Rough figures, taken from calculations and perturbed at random

crystal  symmetry  system  theory  remark  result
crystalline InGaZnO4, with Ga and Zn ordered in rows  -  nearest-neighbour pair of an extra F atom between lattice sites and a single H interstitial  approximate HSE06  F_i can rearrange into a lower defect  binding energy (Fermi level at the conduction band's bottom) 0.54 eV
zinc-blende GaAs  -  O atom occupying an As site paired with a Si_As substitution  approximate HSE06  the host may rearrange around O_As–Si_As(-2); the host may rearrange around O_As(-1)  binding energy associated with O_As(-1) + Si_As(-1) → O_As–Si_As(-2) 0.16 eV
silicon  -  nearest-neighbor pair of substitutional sulfur on the silicon sublattice and platinum in place of one silicon atom  approximate HSE06  -  binding energy of the complex formed via Pt_Si(0) + S_Si(+1) → Pt_Si–S_Si(+1) 1.48 eV
sapphire (Al2O3)  -  Ge on Al's site next to interstitial H  approximate HSE06  -  binding energy (positive if they attract) (between neutral defects) 2.38 eV
wurtzite GaN  P63mc  one Li atom in place of a host Ga atom directly beside F at an interstitial site  approximate HSE06  Li_Ga–F_i can rearrange into a lower defect; F_i can rearrange into a lower defect  binding energy (Fermi level at mid-gap) 0.48 eV
low quartz (SiO2)  -  nearest-neighbor pair of phosphorus in place of one silicon atom and a carbon atom occupying an oxygen site  approximate HSE06  -  pair binding energy at total charge +1 0.69 eV
polar orthorhombic HfO2  -  1NN complex of interstitial H with the Y_Hf substitutional defect  approximate HSE06  -  binding energy with pair and constituents neutral 5.06 eV
bulk 2H-WSe2  -  Re_W substitutional defect directly beside O substituting for Se  approximate HSE06  the donor level of Re_W is probably too deep  complex binding energy with E_F at mid-gap -0.64 eV
monoclinic Ga2O3  -  complex of substitutional Ge on the Ga sublattice and Ge substituting for Ga  approximate HSE06  -  charge-conserving binding energy for Ge_Ga(+1) + Ge_Ga(+1) → Ge_Ga–Ge_Ga(+2) -0.34 eV
zircon-type HfSiO4  -  La in place of one Hf atom beside a F atom occupying an O site  approximate HSE06  -  reaction energy gain for F_O(+1) + La_Hf(-1) → F_O–La_Hf(0) 0.78 eV
Hf0.5Zr0.5O2 in hafnia's polar orthorhombic form, with Hf and Zr in alternate (001) planes  -  Al on Hf's site next to Al on Hf's site  approximate HSE06  the host may rearrange around Al_Hf–Al_Hf(0)  charge-conserving binding energy for Al_Hf(0) + Al_Hf(0) → Al_Hf–Al_Hf(0) 1.55 eV
2H-WS2  -  Cl_S-O_S complex  approximate HSE06  -  binding energy associated with Cl_S(0) + O_S(0) → Cl_S–O_S(0) 0.43 eV
4H-SiC  -  nearest-neighbor pair of substitutional titanium on the silicon sublattice and a beryllium atom occupying a silicon site  approximate HSE06  -  binding energy associated with Be_Si(-2) + Ti_Si(0) → Be_Si–Ti_Si(-2) 0.22 eV
wurtzite ZnO  -  complex of a Cl atom occupying an O site and F on the O site  approximate HSE06  -  Fermi-level-dependent binding energy at the conduction band's bottom -0.67 eV
β-Si3N4  -  substitutional Al on the Si sublattice next to C replacing a Si atom  approximate HSE06  -  binding energy of the 0 complex 0.85 eV